Machine-learning estimates, not calculations

| Formula | Method | Remark | W_sep [J/m^2] |
|---|---|---|---|
| Dy(0001) (P6₃/mmc) grown on RbCl(100) (Fm3̄m) | ML-r²SCAN+rVV10 | this method failed a lab check: work of separation | 0.38 |
| NdCd(110) (Pm3̄m) grown on MgAu(110) (Pm3̄m) | ML-r²SCAN+rVV10 | - | 1.81 |
| Mg(0001) in contact with B-terminated NbB₂(0001) | ML-r²SCAN+rVV10 | this method has passed no lab check, and failed one on pairs that react | 3.06 |
| VNi₃(112) (I4/mmm) grown on ZrSi₂(010) (Cmcm) | ML-r²SCAN+rVV10 | - | 4.86 |
| Pm-3m VTc(100) on P41212 Ti5Si4(101) | ML-r²SCAN+rVV10 | - | 5.24 |
| Pm-3n Nb3Ge(110) on Fm-3m Ag(111) | ML-r²SCAN+rVV10 | - | 2.6 |
| Sn(100) in contact with YSi(111) | ML-r²SCAN+rVV10 | this method has passed no lab check, and failed one on pairs that react | 1.46 |
| Pm-3m NbIr3(100) on Fm-3m YP(100) | ML-r²SCAN+rVV10 | - | 3.89 |
| MnPt(110) (P4/mmm) grown on LaRh(111) (Cmcm) | ML-r²SCAN+rVV10 | - | 2.84 |
| Ir(111) (Fm3̄m) grown on K₂S₃(110) (Cmc2₁) | ML-r²SCAN+rVV10 | this method failed a lab check: work of separation | 1.21 |
| LaTe(100) (Fm3̄m) grown on TeO₂(101) (P4₁2₁2) | ML-r²SCAN+rVV10 | this method failed a lab check: work of separation | 2.42 |
| Ru(0001) (P6₃/mmc) grown on NiBr₂(0001) (R3̄m) | ML-r²SCAN+rVV10 | this method failed a lab check: work of separation | 0.47 |
| Pnnm Pd2B(110) on Ibam Ba2ZnAs2(010) | ML-r²SCAN+rVV10 | this method failed a lab check: work of separation | 1.75 |
| CuInS₂(110) (I4̄2d) grown on V₂MoO₈(010) (Cmm2) | ML-r²SCAN+rVV10 | - | 0.71 |
| ThIr₅(112̄1) (P6/mmm) grown on MgB₂(0001) (P6/mmm) | ML-r²SCAN+rVV10 | - | 4.92 |
| LaCuO₃(011̄2) (R3̄c) grown on In₂S₃(001) (I4₁/amd) | ML-r²SCAN+rVV10 | this method failed a lab check: work of separation | 1.29 |
| ThRh₃(110) (Pm3̄m) grown on YSi₂(101̄0) (P6/mmm) | ML-r²SCAN+rVV10 | - | 4.56 |
| Ta₆S(100) (C2/c) grown on YGe(001) (Cmcm) | ML-r²SCAN+rVV10 | - | 2.25 |
| Ir(100) (Fm3̄m) grown on Cu₃Au(111) (Pm3̄m) | ML-r²SCAN+rVV10 | - | 4.11 |
| Fm-3m NaCl(110) on Fm-3m KI(110) | ML-r²SCAN+rVV10 | - | 0.34 |
| Pm-3m Ti3AlC(100) on P6222 NbGe2(10-10) | ML-r²SCAN+rVV10 | - | 3.09 |
| I4/mcm Nb5Si3(100) on Pm-3m LuPd(110) | ML-r²SCAN+rVV10 | - | 2.95 |
| Ti₃O(0001) (P3̄1c) grown on LiCl(100) (Fm3̄m) | ML-r²SCAN+rVV10 | this method failed a lab check: work of separation | 0.69 |
| I23 Bi12SiO20(110) on Pa-3 MgTe2(110) | ML-r²SCAN+rVV10 | - | 0.76 |
| RbLaSe₂(0001) (R3̄m) grown on NaI(100) (Fm3̄m) | ML-r²SCAN+rVV10 | - | 0.13 |
| Zr(101̄1) (P6₃/mmc) grown on ZnF₂(101) (P4₂/mnm) | ML-r²SCAN+rVV10 | this method failed a lab check: work of separation | 3.08 |
| Zr(101̄0) (P6₃/mmc) grown on TaP(101) (I4₁md) | ML-r²SCAN+rVV10 | - | 4.32 |
| TiN(100) (Fm3̄m) grown on LaZn(100) (Pm3̄m) | ML-r²SCAN+rVV10 | - | 1.68 |
| CoSn₂(100) (I4/mcm) grown on TiIr₃(110) (Pm3̄m) | ML-r²SCAN+rVV10 | - | 3.33 |
| P63/mmc Zn(0001) on Fm-3m NaI(100) | ML-r²SCAN+rVV10 | this method failed a lab check: work of separation | 0.33 |
| Pb(001) in contact with Li₂CO₃(001) | ML-r²SCAN+rVV10 | this method failed a lab check: a work of adhesion's change between two substrates | 0.34 |
| P63/mmc CaIn2P2(0001) on F-43m AlP(110) | ML-r²SCAN+rVV10 | - | 1.37 |